Task: estimate the ML-r2SCAN+rVV10 with HSE06 band edges result for the CoAl(110)–WO3(−101) interface.
Answer: φ_Bn -0.07 eV

Q: What does ML-r2SCAN+rVV10 with HSE06 band edges give for Ni(111) on MgSiN2(100) (β-NaFeO2 structure)?
A: The φ_Bn is 3.30 eV.

Q: What does ML-r2SCAN+rVV10 with HSE06 band edges give for the Co(0001)–4H-structured SiC(10−10) interface?
A: The φ_Bn is 1.64 eV.

Task: estimate the ML-r2SCAN+rVV10 with HSE06 band edges result for the Os(0001)–Sb2O3(100) interface.
Answer: φ_Bn 1.35 eV

Task: estimate the ML-r2SCAN+rVV10 with HSE06 band edges result for the CuAu(101)–Zr-ended SrZrO3(101) interface.
Answer: φ_Bn 2.29 eV

Q: What does ML-r2SCAN+rVV10 with HSE06 band edges give for the CuAu(101)–Hf-ended SrHfO3(101) interface?
A: The φ_Bn is 2.90 eV.

Task: estimate the ML-r2SCAN+rVV10 with HSE06 band edges result for Be(0001) on TeO2(101) (paratellurite structure).
Answer: φ_Bn 1.72 eV

Q: What does ML-r2SCAN+rVV10 with HSE06 band edges give for the CuPd(110)–SrO(110) interface?
A: The φ_Bn is 2.20 eV.